To the reader: each result here is what a machine-learned model estimates the named functional would give, not a calculation or measurement. Some random noise has been added.

According to ML-estimated HSE06, the neutral-interstitial binding energy for the complex formed when an extra H atom between lattice sites joins a vacancy with four In on neighbouring lattice sites in diamond-cubic Ge equals 1.35 eV.
The ML-estimated r2SCAN number for the interface segregation energy (referenced to the dopant inside the semiconductor, negative if the best interface site attracts it) of a substitutional P atom at the plane of contact between VSi2 and SiGe (001) (remark: an idealized interface) is -1.1 eV.
Here the relaxed separation energy per unit area for Ni (111) on α-silicon nitride-type Si3N4 (0001) with a sheet density of 7.7e14 H atoms per cm² between them (remark: not checked against measurements) is given by ML-estimated r2SCAN as about 1.19 J/m^2.
Property: bulk-to-interface segregation energy; system: B occupying one Si site at the junction of YB2 and Si (111) (remark: an idealized interface); ML-estimated r2SCAN value: -0.90 eV.
